Machine-learning estimates, not calculations

estimated HSE predicts that As on Si's site next to In on Si's site in 4H-SiC (P63mc) (remark: shallow levels aren't counted) has a (0/+1) defect level above the top of the valence band of 0.02 eV.